Estimates for ideal, clean interfaces

- Fm-3m CoSi2(110) on Fm-3m Pd(110): ML-predicted r²SCAN+rVV10 work of separation 4.18 J/m²
- ScAl3(110) covered by W2C(101): ML-predicted r²SCAN+rVV10 work of separation 4.11 J/m²